Surrogate-model predictions

According to estimated r2SCAN+rVV10, P6/mmm NbB2(0001) on R-3c Al2O3(01-12) (remark: this method failed a lab check: work of separation) has a work of separation of 2.3 J/m².
According to estimated r2SCAN+rVV10, P-3m1 Mg3Sb2(0001) on F-43m AgI(111)B has a work of separation of 0.65 J/m².
According to estimated r2SCAN+rVV10, a Mo3Ge(110)/SrTl(111) stack has a work of separation of 2.49 J/m².
At the estimated r2SCAN+rVV10 level, an Ir4Si5(001)/CuSe2(010) stack shows a work of separation of 1.49 J/m².
At the estimated r2SCAN+rVV10 level, P-62m CaAgP(10-10) on P3121 Se(10-10) shows a work of separation of 1.01 J/m².
At the estimated r2SCAN+rVV10 level, Fd-3m YIr2(100) on Pna21 ZnGeN2(010) (remark: this method failed a lab check: work of separation) shows a work of separation of 2.89 J/m².
According to estimated r2SCAN+rVV10, Be(0001) in contact with BN(0001) (layered boron nitride type) (remark: this method failed its lab check) has a work of separation of 0.31 J/m².
At the estimated r2SCAN+rVV10 level, Pnma NiSi(001) on I4/mcm Mo5Si3(100) shows a work of separation of 4.33 J/m².
According to estimated r2SCAN+rVV10, Zr(0001) in contact with ζ-Fe2N-type Mo2C(101) (remark: this method has passed no lab check, and failed one on pairs that react) has a work of separation of 4.65 J/m².
According to estimated r2SCAN+rVV10, a HfMo2(111)/rock-salt NbN(100) stack has a work of separation of 3.51 J/m².
At the estimated r2SCAN+rVV10 level, a MgO(100)/GeS(100) stack shows a work of separation of 0.39 J/m².
According to estimated r2SCAN+rVV10, an Au(111)/MgAl2C2(0001) stack (remark: this method failed a lab check: work of separation) has a work of separation of 1.74 J/m².
According to estimated r2SCAN+rVV10, a monoclinic HfZrO4(001) [ferroelectric hafnia (100)]/ZnSiN2(010) stack has a work of separation of 3.13 J/m².
According to estimated r2SCAN+rVV10, a NbP(103)/Ag(100) stack has a work of separation of 1.91 J/m².
According to estimated r2SCAN+rVV10, a Ba2SnO4(001)/Sc2O2S(0001) stack has a work of separation of 0.75 J/m².
According to estimated r2SCAN+rVV10, a TiSi(001)/CrSb(0001) stack has a work of separation of 2.55 J/m².
According to estimated r2SCAN+rVV10, a TaNi3(010)/Cu3Al(100) stack has a work of separation of 3.99 J/m².
According to estimated r2SCAN+rVV10, an IrSi(011)/Te2O5(001) stack (remark: this method failed a lab check: work of separation) has a work of separation of 1.53 J/m².
At the estimated r2SCAN+rVV10 level, a NaI(110)/CaBr2(100) stack shows a work of separation of 0.36 J/m².
According to estimated r2SCAN+rVV10, a ZnSiO3(100)/rhombohedral InSe(0001) stack has a work of separation of 0.41 J/m².
At the estimated r2SCAN+rVV10 level, an AgAlS2(101)/SrCN2(01-12) stack shows a work of separation of 0.8 J/m².
According to estimated r2SCAN+rVV10, a TbHg(110)/NbRuSb(100) stack (remark: this method failed a lab check: work of separation) has a work of separation of 2.49 J/m².
At the estimated r2SCAN+rVV10 level, an AuSn(10-11)/ZrN(100) stack shows a work of separation of 1.66 J/m².
According to estimated r2SCAN+rVV10, Im-3m Li(111) on I4/mmm TiAl3(101) has a work of separation of 2.1 J/m².